Predictions of a model fitted to DFT (not calculations).

SrIn4SnSb15Ru6 (Pm-3m) was studied in ML-r2SCAN+rVV10, where its enthalpy of formation equals -0.22 eV per atom.